Rough figures, taken from calculations and perturbed at random.

For Ti3Pd5 deposited on diamond(111) (remark: this method failed its lab check), the n-type barrier height at the approximate r2SCAN with HSE06 band edges level of theory is about 3.6 eV.
Approximate r2SCAN with HSE06 band edges | Lu5Si3 deposited on Si(001), with segregated Sb (remark: this method failed its lab check) | n-type barrier height | 0.60 eV
With the approximate r2SCAN with HSE06 band edges functional, the n-type barrier height for Mo3Ge deposited on O-terminated diamond(001) (remark: this method failed its lab check) works out to about 2.38 eV.
Evaluating the n-type barrier height for ML ZrNCl contacted by Pd(110) (remark: this method failed a lab check: a barrier's change between two contacts, against spectra) with approximate r2SCAN+rVV10 with HSE06 band edges gives 0.1 eV.
For Au2Ga deposited on Ge(110) (remark: this method failed its lab check), approximate r2SCAN with HSE06 band edges gives the n-type barrier height as 0.33 eV.
Question: For Pd(001) bonded to Al2O3(100) (β-gallia structure), what is the n-type barrier height in approximate r2SCAN+rVV10 with HSE06 band edges? Answer: 3.37 eV.
In approximate r2SCAN+rVV10 with HSE06 band edges, the n-type barrier height associated with Pt(111) bonded to BaWO4(001) (scheelite structure) is about 2.56 eV.
Using approximate r2SCAN+rVV10 with HSE06 band edges, we find that the n-type barrier height for W(110) bonded to In2O3(0001) (corundum structure) is -1.4 eV.
Q: What is the approximate r2SCAN with HSE06 band edges n-type barrier height for TaNi3 deposited on ZnSe(110) (remark: this method failed its lab check)? A: about 0.9 eV.
Modelling a Pt2B(0001) (P63/mmc) contact to CuGaS2(101) (I-42d) (remark: this method failed a lab check: a barrier's change between two metals on one substrate) with approximate r2SCAN+rVV10 with HSE06 band edges, one finds that the n-type barrier height is 1.05 eV.
For a SrSn(111) (Cmcm) contact to Ba2HfS4(110) (I4/mmm) (remark: this method failed a lab check: a barrier's change between two metals on one substrate), approximate r2SCAN+rVV10 with HSE06 band edges gives the n-type barrier height as -0.94 eV.
Entry for Os(0001) bonded to La2O3(0001) (A-type sesquioxide structure): approximate r2SCAN+rVV10 with HSE06 band edges n-type barrier height = about 2.7 eV.
The table lists the approximate r2SCAN with HSE06 band edges n-type barrier height for ScNiSi deposited on 6H-SiC(0001) (remark: this method failed its lab check) as about 0.68 eV.
When ML MoSSe (Se side down) contacted by Sb(01-12) (remark: this method failed a lab check: a barrier's change between two contacts, against spectra) is treated with approximate r2SCAN+rVV10 with HSE06 band edges, the n-type barrier height is about 0.9 eV.
If you need the n-type barrier height for FeB4 deposited on AlGaN2(000-1) (remark: this method failed its lab check), approximate r2SCAN with HSE06 band edges gives 1.66 eV.
For a system consisting of a TiTc(100) (Pm-3m) contact to RuGe(100) (P213) (remark: this method failed a lab check: a barrier's change between two metals on one substrate), the approximate r2SCAN+rVV10 with HSE06 band edges n-type barrier height is 0.44 eV.
We report the approximate r2SCAN with HSE06 band edges n-type barrier height for Ho on 3C-SiC(110) (remark: this method failed its lab check; 4f levels left out) as 0.33 eV.
The approximate r2SCAN with hybrid band edges value of the conduction band offset (B2O3 relative to GaN) for a-B2O3 on top of GaN (remark: a learned potential made the glass; this method failed a lab check: barrier for electrons) is 4.8 eV.
